Estimated by a model fitted to DFT

When P on O's site next to Sr on Hf's site in polar orthorhombic HfO2 is calculated with ML-predicted HSE06, the binding energy evaluated at mid-gap is -0.01 eV.
When Al on the Zr sublattice and the N interstitial side by side in monoclinic ZrO2 is calculated with ML-HSE06, the binding energy (positive if they attract) (Al_Zr(-1) + N_i(-1) → Al_Zr–N_i(-2)) is 0.35 eV.
We ran ML-predicted HSE06 on the Nb_W-Nb_W pair in bulk 2H-WSe2 and found that its binding energy with the Fermi level at the valence band's top is -0.16 eV.
We ran estimated HSE06 on F on O's site next to interstitial Li in low quartz (SiO2) and found that its binding energy (positive if they attract) (Fermi level at the valence band's top) is -1.11 eV.
We ran ML-estimated HSE06 on a nearest-neighbor pair of C on the P site and Be replacing an In atom in zinc-blende InP and found that its binding energy of the pair in charge state +2 is 0.4 eV.
We ran ML-predicted HSE06 on W substituting for Ga paired with a Cu_i interstitial in wurtzite GaN and found that its binding energy at E_F = the valence band's top is -1.72 eV.
When one N atom in place of a host Si atom next to one F atom in place of a host C atom in 3C-SiC is calculated with estimated HSE06, the energy lowering upon pairing, F_C(+1) + N_Si(+1) → F_C–N_Si(+2) is 1.44 eV.
We ran ML-estimated HSE06 on a nearest-neighbor pair of Mg in place of one B atom and Ga in place of one N atom in h-BN in P63/mmc and found that its binding energy of the +3 complex is 4.5 eV.